Estimates, from a fitted model

Each compound, then its ML-estimated band gap [electron-volts]
Sr1.95Ca0.05V2Se3O15 2.89
CsAuO2 2.21
CdAgAsS4 2.16
Mg0.068ZrFe0.102Se2 0.82
CsFe2Cl3 2.30
La2Ga0.33Sb0.98Sm0.02Se5 1.18
Ga2Ru2O7 0.71
Ag3SBr0.52I0.48 1.03
SrMgGeS4 (Ama2) 3.37
AgZn2FeCl2O3 2.41
Rb4Zn6Rh2Se11 1.28
Y2SrIn2FeO8 2.47
BaAgSF 2.79
FeNiW3S8 0.58
Gd5O4(SeO3)2Br3 4.33
Sn0.1Mn2.9TeO6 2.75
Ba3Cd2Si3Hg3S14 3.01
Cd0.78Mn0.22Ga2Se4 2.34
As2PtO6 2.53
Cd0.1Hg0.9Te 0.15
BiScSe3 0.60
Mo2As6SeS12 1.45
Ti2.6V0.4O5 (C2/m) 0.30
NdSi3N5 4.24
GeSnF6 5.28
EuCd1.8Zn0.2Sb2 0.48
Co0.92Nb0.08O 2.43
Ta0.8P0.2O2 3.19
HfS1.8Te0.2 1.11
NaY2VSO5 2.20
RbGe2I5 2.12
V1.84Ta0.16Se3 0.39